* BiFeO<sub>3</sub>(11-20) [R3c]/Ca<sub>2</sub>SiO<sub>4</sub>(100) [Pnma] interface: ML-r²SCAN+rVV10 with HSE06 band edges valence band offset ΔE<sub>v</sub> (positive if lower in Ca<sub>2</sub>SiO<sub>4</sub>) 0.79 eV
* Ra6Hf4MgSn3O21 (space group I4/mmm), interstitial O: ML-DFT-HSE06 (remark: further charges may be stable) charge-state transition level (+1/0) referenced to the VBM 0.69 eV